Surrogate-model predictions

Within ML-estimated r2SCAN+rVV10, AuSn(10-11) grown on V3B4(112) is found to have a work of separation of 2.3 J/m2.